Predictions of a model fitted to DFT for real and hypothetical materials

When Ra$_{3}$Fe$_{3}$NbSi$_{2}$O$_{14}$ (space group No. 2) is calculated with ML-HSE, the optical dielectric constant is 3.51. We ran ML-HSE on SrNaAlF$_{6}$ (space group No. 163) and found that its optical dielectric constant is 1.86.